Estimates, from a fitted model

Columns: ML-estimated band gap [electron volts]; ML-estimated total thermal conductivity [W/(m K)]; ML-estimated volume per atom [Å³]; ML-estimated point of fusion [K]
Cs2AgBi0.4Sb0.6Cl6 2.67 0.379 31 778
KRbP2Se8 2.29 0.74 30 702
CdGd4Pb2O9 3.42 1.25 15.7 1725
Sr3Te3BrO8 3.69 1.30 18.2 1344
ZrTa2GePdS10 1.25 2.69 21 1303
TlBiSeS0.75Te0.25 0.22 0.479 29 982
tetragonal CdCu2SiTe4 [I-4, tetragonal] 1.40 2.03 27 1022
trigonal ZrCuS2 [P3m1, trigonal] 1.37 1.98 18.7 1465
KTa0.92Nb0.08O3 3.44 8.9 12.8 2041
TiV0.7As0.3O4 1.84 2.65 11.4 1621
Ca0.08Ba0.92O 4.20 1.34 21 2062
BiDySe3 0.53 0.73 27 1412
NdCu3S3 1.72 0.98 18.0 1423
Li2ZrMo3O12 3.61 2.55 12.3 1312
Si0.999Ga0.001 1.14 106 20 1638
Cd4Ge0.96Si0.04S6Mn0.005 2.53 1.60 23 1298
Ca2CdZn2Te5 1.73 0.78 29 1241
LaZn3P2.9Sb0.1 0.37 2.57 21 1482
NiCr2S1.6Se2.4 0.55 2.01 17.0 1244
Cd0.97Mg0.03Te 1.58 3.18 33 1266
Ca3Cr3AgF20 2.41 1.42 13.9 825
Na4Ba(SiSe3)2 2.93 0.77 26 1128
Ca0.15Ne0.85 13.30 12.2 21 66.7
Ag0.128Cu0.192Bi2Se3 0.67 0.60 28 929
Re2Mo2O13 2.70 3.59 13.8 960
Cs4SrLa2Se6 2.85 0.66 38 1370
VSe0.4S1.6 0.53 3.30 17.9 1217
CaAg0.9Na0.1P 1.24 1.41 21 1435
Ba5P4O15 [P-3c1] 7.14 2.43 15.1 1824
Cu2VO3(SbO4) 2.40 2.59 12.7 1362
NiNdBrO2 2.76 3.11 16.4 1817
Sc0.91Te0.09N0.81O0.16 1.98 6.3 13.0 2359